Estimated by a model fitted to DFT

P-3m1 SiTe2(01-11) on P42/mnm ZnF2(100); ML-predicted r2SCAN+rVV10 (remark: this method failed a lab check: work of separation); work of interfacial separation 0.28 J/m²
Li(110) deposited on SrF2(110); ML-predicted r2SCAN+rVV10 (remark: this method failed a lab check: a work of adhesion's change between two substrates); work of separation (WoS) 0.66 J/m²
WC(10-11)/AlB2-type YSi2(11-20); ML-predicted r2SCAN+rVV10; work of interfacial separation 3.13 J/m²
Rh2P(110)/ScB12(100); ML-predicted r2SCAN+rVV10; work of interfacial separation 3.04 J/m²
RuAl(110) deposited on TaC(001); ML-predicted r2SCAN+rVV10 (remark: this method has passed no lab check, and failed one on pairs that react); work of separation (WoS) 3.1 J/m²
Pt3Ge2(101)/La2SiO5(100); ML-predicted r2SCAN+rVV10 (remark: this method failed a lab check: work of separation); work of interfacial separation 1.06 J/m²
BaNb4O6(001)/YIr2(110); ML-predicted r2SCAN+rVV10; work of interfacial separation 1.94 J/m²
Mo2GaC(0001)/Nd2O2Te(103); ML-predicted r2SCAN+rVV10 (remark: this method failed a lab check: work of separation); work of interfacial separation 2.02 J/m²